Rough figures, taken from calculations and perturbed at random

{"formula": "wurtzite GaN", "sg": "P63mc", "case": "Ge on Ga's site next to a vacancy of Ga", "xc": "approximate hybrid DFT (HSE06)", "donor level (0/1+) above Ev [eV]": 0.19}